# Estimates from a network trained on simulations for known or invented materials (not calculations)

Calculations on Ag on Hg's site in Hg2P2O7·2H2O (space group P-1) with ML-hybrid DFT (HSE06) (remark: further charges may be stable) yield a transition level above valence band (0/-1) of 1.4 eV. Calculations on Pd2Ge deposited on diamond(111) with ML-DFT (r2SCAN) yield an interface energy of 4.2 J/m².